Estimates for ideal, clean interfaces

* LuRh2 (111)/Pt (100): ML-predicted r2SCAN+rVV10 ideal work of separation (W_sep) 4.9 J m-2
* LaH2 (111)/Ag2BaSnS4 (100): ML-predicted r2SCAN+rVV10 (remark: this method failed a lab check: work of separation) ideal work of separation (W_sep) 1.66 J m-2
* Ir4Si5 (001)/K2PtCl4 (201): ML-predicted r2SCAN+rVV10 (remark: this method failed a lab check: work of separation) ideal work of separation (W_sep) 0.73 J m-2
* TiRe (100)/MnO (100): ML-predicted r2SCAN+rVV10 (remark: this method failed a lab check: work of separation) ideal work of separation (W_sep) 3.54 J m-2
* Mo3Si (110)/SiO2 (100) [P41212]: ML-predicted r2SCAN+rVV10 (remark: this method failed a lab check: work of separation) ideal work of separation (W_sep) 3.1 J m-2
* Ca (111)/Mo-terminated Mo3Si (110): ML-predicted r2SCAN+rVV10 (remark: this method has passed no lab check, and failed one on pairs that react) separation work 2.34 J m-2
* Ni3N (0001)/Sc5Si3 (0001): ML-predicted r2SCAN+rVV10 ideal work of separation (W_sep) 3.92 J m-2
* RuO2 (100)/TaNi2 (001): ML-predicted r2SCAN+rVV10 ideal work of separation (W_sep) 2.92 J m-2